README: all listed values are machine-learned estimates of what the stated method would give and should not be cited as calculations or measurements. Some random noise has been added.

For Si (Fd-3m) containing an extra Hf atom between lattice sites and the Ni_Si substitutional defect as nearest neighbours, the ML-estimated HSE06 pairing energy (isolated neutral defects minus neutral pair, positive if bound) is 2.50 eV.
The ML-estimated HSE06 data give the neutral binding energy (referenced to the two isolated neutral defects, positive if pairing is favoured) for Br occupying one O site and Y at a site normally held by Ti side by side in rutile TiO2 as 3.4 eV.
Next is an extra Sc atom between lattice sites at the interface that Si(110) forms with FeB4 (remark: an idealized interface), where ML-estimated r2SCAN puts the segregation energy per dopant atom at -2.10 eV.
In this work, the neutral-interstitial binding energy for the C interstitial bound to the vacancy-centred S4V cluster in germanium at the ML-estimated HSE06 level is 1.3 eV.
We consider the ErSb/SiGe(110) heterointerface hosting one Cu atom in an interstitial position (remark: an idealized interface), for which the ML-estimated r2SCAN segregation energy (energy change on moving the dopant from inside the semiconductor to its most stable interface site) is about -2.1 eV.
For reference, the ML-estimated HSE06 neutral complex binding energy for a complex of the Zr_i defect and a substitutional Bi atom at nearest-neighbour separation in Ge (Fd-3m) is 0.30 eV.
In ML-estimated r2SCAN+rVV10, the relaxed work of separation associated with an interface holding F at a coverage of 1/2 ML between Fe(110) and CuAl2-type Ni2B(101) (remark: this method has passed no lab check, and failed one on pairs that react) is about 1.3 J/m².
In the ML-estimated HSE06 description of a single Ag atom replacing Si paired with a single Li atom replacing Si at nearest-neighbour distance in 3C-SiC, the pairing energy (isolated neutral defects minus neutral pair, positive if bound) is 0.7 eV.
In the case of an interstitial Ta atom at the junction of TaGe2 (CrSi2 type) and Ge(111) (remark: an idealized interface), the dopant segregation energy (positive if the dopant prefers the semiconductor interior to every interface site) from ML-estimated r2SCAN is -3.7 eV.
Modelling Be(0001) in contact with rhombohedral MoB2-type MoB2(10-14) across an interface containing 4.3 B atoms per square nanometre (remark: this method has passed no lab check, and failed one on pairs that react) with ML-estimated r2SCAN+rVV10, one finds that the impurity-modified work of separation is about 2.9 J/m².
System: the W(110)/MgO(001) (rock salt structure) interface with 3/4 ML of Si (remark: this method failed a lab check: a work of adhesion's change between two substrates); functional: ML-estimated r2SCAN+rVV10; relaxed separation work (lower of the values for leaving the impurity on the film or on the substrate): about 0.4 J/m2.
For the neutral-state binding energy for the nearest-neighbour pair of an extra Ag atom between lattice sites and an interstitial Zn atom in SiGe, ordered as zinc blende (the real alloy is random), the ML-estimated HSE06 value is 0.7 eV.
